# Output of a DFT surrogate for real and hypothetical materials (not simulated directly)

When tetragonal Cu2Hg2Nb (I4/mmm) is calculated with ML-r2SCAN, the magnetization M is 0.00 μB per atom.